Learned estimates of DFT results for real and hypothetical materials (not calculations)

zinc tungsten silicon oxide glass (W/(Zn+W+Si) = 0.18, Si/(Zn+W+Si) = 0.09); ML-r²SCAN with HSE06's shift (remark: a learned potential made the glass; this method failed a lab check); estimated optical gap E_opt from Tauc extrapolation: 3.73 eV
ZnSeCl in P-3m1; ML-r²SCAN+rVV10; formation energy from the elements: -0.87 eV/atom
GeSb2Te4 in R3m, Ge–Sb antisite pair, charge: 0; ML-r²SCAN+rVV10; total energy change on exchanging the positions of two nearby atoms: -0.09 eV
ZnSc in Pm-3m, Zn interstitial migration, path: the easiest; ML-r²SCAN on a learned potential's paths; migration barrier Em: 0.18 eV
UBa2Rb2S6 in C2/m; ML-r²SCAN+rVV10; K0: 27.2 GPa
monolayer WS2 on Sb(01-12); ML-r²SCAN+rVV10; work of adhesion W_adh for rigid separation: 0.35 J m-2
Lu3YGe2O10 in C2/c, O vacancy (V(O)) diffusion, ion charge: -2, path: the easiest; ML-HSE06 on a learned potential's paths; migration barrier Em: 0.73 eV
HfCuMn in P63/mmc; ML-DFT (PBEsol); K0: 155 GPa
KNbO3/Na0.5Ag0.5TaO3 heterojunction (substrate: CaTiO3(001)); an ML model of a dielectric-dependent hybrid + SOC (remark: this method failed a lab check); conduction band offset of Na0.5Ag0.5TaO3 with respect to KNbO3: 1.04 eV
Bi2SrO4 in C2/c, (10-1) slab; ML-r²SCAN+U; E_vac − E_VBM: 5.14 eV
Pm-3m CsPbBr3(110) on P63mc MgTe(11-20); ML-r²SCAN+rVV10 (remark: this method failed a lab check); work of separation: 0.41 J m-2
TiRh2Zn in Fm-3m; ML-r2SCAN meta-GGA; ωp: 2.39 eV
ordered InP0.5As0.5 in P-4m2, In interstitial migration, path: the easiest; ML-r²SCAN+rVV10 on a learned potential's paths; migration barrier Em: 0.72 eV
Ta5Tl6Hg2Sb7 in P-31c; ML-r2SCAN meta-GGA; shear modulus of elasticity: 15.3 GPa
CaO(100)/TiSi2(001) (Fddd) interface, fit 2; ML-r²SCAN+rVV10 (remark: this method failed a lab check); work of separation: 1.11 J m-2
sanmartinite (WZnO4), Cl substitutional on O (ClO); ML-r²SCAN with HSE06 band edges (remark: further charges may be stable); (−1/0) thermodynamic transition level above the valence band edge: 3.93 eV
Nb8TaTi2 in C2/m, (001) slab; ML-RPBE; energy of sulfur adsorption with the revised Perdew–Burke–Ernzerhof (RPBE) functional: -3.34 eV
monolayer antimonene on Mg(0001); ML-r²SCAN+rVV10 with HSE06 band edges (remark: this method failed a lab check); electron Schottky barrier: 0.67 eV
amorphous Si88Ta12 oxide; ML-r²SCAN+rVV10 (remark: a learned potential made the glass); volumetric mass density: 2.86 g/cm^3
BeTe(001) covered by PdTe; ML-r²SCAN with HSE06 band edges (remark: this method failed a lab check); electron Schottky barrier: 2.25 eV
Ni5Na4O10 in P-1; ML-HSE06 hybrid DFT; estimated E_gap: 2.05 eV
tetragonal YSi2(103)/SbI3(0001) interface; ML-r²SCAN+rVV10 (remark: this method failed a lab check); work of separation: 0.33 J m-2
YAuAl3 in I4mm; ML-r2SCAN meta-GGA; shear modulus of elasticity: 51 GPa
Ba2Rh6GaAs in R-3m; ML-r2SCAN meta-GGA; ωp: 1.92 eV